Surrogate-model predictions

formula	space group	case	method	result
GaP	-	defect pair of a N-on-P substitution and Co at an interstitial site (N_P–Co_i)	ML-estimated HSE06	pair binding energy for n-type limit, EF = Ec (positive if bound) 0.49 eV
InGaZnO4	P2/m	defect pair of an Y-on-Zn substitution and Be at an interstitial site (Y_Zn–Be_i), alloy with ordered site occupancy	ML-predicted HSE06	pair binding energy for neutral defects (positive if bound) -0.42 eV
ceria (CeO2)	-	defect pair of a C-on-O substitution and a Sc-on-Ce substitution (C_O–Sc_Ce)	estimated HSE06	pair binding energy for (C_O-Sc_Ce)^{2-} from C_O^{1-} + Sc_Ce^{1-} (positive if bound) 0.35 eV
diamond (C)	-	defect pair of an Al substitutional and O at an interstitial site (Al_C–O_i)	ML-estimated HSE06	pair binding energy for neutral defects (positive if bound) 2.07 eV
alpha-quartz SiO2	P3221	defect pair of a Be-on-Si substitution and F at an interstitial site (Be_Si–F_i)	ML-predicted HSE06	pair binding energy for neutral defects (positive if bound) 1.95 eV
rhombohedral LaAlO3	R-3c	Ca on La's site next to Mn on Al's site	ML-predicted HSE06	pair binding energy for (Ca_La-Mn_Al)^{2+} from Ca_La^{0} + Mn_Al^{2+} (positive if bound) 0.48 eV
AlN	-	defect pair of a Cl-on-N substitution and a Si-on-Al substitution (Cl_N–Si_Al)	ML-predicted HSE06	pair binding energy for (Cl_N-Si_Al)^{1-} from Cl_N^{0} + Si_Al^{1-} (positive if bound) 1.58 eV
diamond cubic Si	Fd-3m	As on Si's site next to interstitial Na	ML-estimated HSE06	pair binding energy for (As_Si-Na_i)^{0} from As_Si^{1+} + Na_i^{1+} + 2 e⁻ (positive if bound) 0.09 eV
4H-SiC	P63mc	S on C's site next to Se on C's site	ML-predicted HSE06	pair binding energy for (S_C-Se_C)^{0} from S_C^{0} + Se_C^{0} (positive if bound) 0.22 eV
zinc-blende AlAs	F-43m	Sc on Al's site next to Zr on Al's site	ML-HSE06	pair binding energy for EF = Ev + Eg/2 (positive if bound) 0.08 eV
θ-Al2O3	C2/m	I on O's site next to Si on O's site	surrogate HSE06	pair binding energy for (I_O-Si_O)^{5+} from I_O^{1+} + Si_O^{4+} (positive if bound) -0.78 eV
tetragonal SrTiO3	I4/mcm	defect pair of a Se-on-O substitution and a Zr-on-Ti substitution (Se_O–Zr_Ti)	surrogate HSE06	pair binding energy for (Se_O-Zr_Ti)^{0} from Se_O^{0} + Zr_Ti^{0} (positive if bound) -0.22 eV
β-Ga2O3	C2/m	defect pair of a Hf-on-Ga substitution and a Si-on-Ga substitution (Hf_Ga–Si_Ga)	surrogate HSE06	pair binding energy for neutral defects (positive if bound) -0.28 eV
ZnO	-	defect pair of a Re-on-Zn substitution and Li at an interstitial site (Re_Zn–Li_i)	surrogate HSE06	pair binding energy for (Re_Zn-Li_i)^{2+} from Re_Zn^{1+} + Li_i^{1+} (positive if bound) -0.51 eV
GaAs	-	defect pair of a Te-on-As substitution and Na at an interstitial site (Te_As–Na_i)	ML-HSE06	pair binding energy for (Te_As-Na_i)^{0} from Te_As^{1+} + Na_i^{1+} + 2 e⁻ (positive if bound) -0.14 eV
cubic Y2O3	Ia-3	P on Y's site next to interstitial Fe	surrogate HSE06	pair binding energy for neutral defects (positive if bound) 1.33 eV